Rough figures, taken from calculations and perturbed at random

Calculations on the O interstitial as a nearest neighbour of one O atom in an interstitial position in monoclinic HfO2 with approximate HSE06 yield a position of the +2/+1 level above the VBM of 1.44 eV.